{"formula": "a-TaO₁.₈₂N₀.₄₅/Si interface", "xc": "ML-r2SCAN with hybrid band edges", "remark": "a learned potential made the glass; this method failed a lab check", "electron barrier [eV]": 0.34}
{"formula": "orthorhombic H1 O2 Tl1", "sg": "Ima2", "xc": "ML-r2SCAN meta-GGA", "shear modulus [GPa]": 32.1}
{"formula": "(111)-oriented orthorhombic Bi3 Co7 Ni12 surface", "sg": "Cmc2₁", "xc": "ML-r2SCAN meta-GGA", "surface energy [J/m²]": 1.20}
{"formula": "(10-12)-oriented hexagonal As1 C2 Ga1 Ti4 surface", "sg": "P-6m2", "xc": "ML-RPBE", "adsorption energy of C by RPBE [eV]": 1.70}
{"formula": "monoclinic Ba3 Cu1 Fe2 O9", "sg": "C2/m", "xc": "ML-r2SCAN+U", "plasma frequency [eV]": 1.67}
{"formula": "tetragonal In2 S1 Sn1", "sg": "I-42d", "xc": "ML-QSGW", "predicted band gap [eV]": 0.46}
{"formula": "orthorhombic Cl1 O1 Y1", "sg": "C222₁", "xc": "ML-r2SCAN meta-GGA", "formation energy [eV per atom]": -3.40}
{"formula": "orthorhombic C₁₆H₁₄MnN₈", "sg": "Aem2", "xc": "ML-r2SCAN+rVV10", "hole mass [m_e]": 17.0}